Estimates, from a fitted model

Columns: ML-estimated Debye temperature θ_D [K]; ML-estimated atomic volume Ω [Å³ per atom]; ML-estimated shear modulus μ [GPa]; ML-estimated maximum zone-centre phonon frequency [cm-1]; ML-estimated formation enthalpy [eV/atom]
Pb1.62Bi0.38Pd is 150 24 20.2 148 -0.27
SrCl3 is 220 25 12.9 266 -2.12
P3Rh7 is 370 13.7 85 403 -0.69
Mn3Si2Se6 is 200 23 19.4 524 -0.71
ScC4 is 680 10.0 97 1721 -0.09
MgBe4Si3O11 is 870 9.5 87 1127 -3.15
MnRh4Cu3 is 360 13.2 78 255 -0.09
Gd3Pt is 160 28 19.8 141 -0.72